compound	method	remark	density [g/cm³]
a-Si0.42Nb0.38Al0.2O2.09	ML-r2SCAN+rVV10	a learned potential made the glass	3.1
amorphous Si59Ba21C20 oxide	ML-r2SCAN+rVV10	a learned potential made the glass	3.2
a-Al18B13Co27P42	ML-DFT-r2SCAN	a learned potential made the glass	4.5
amorphous As22Sb26Al7Se45	ML-r2SCAN+rVV10	a learned potential made the glass	4.9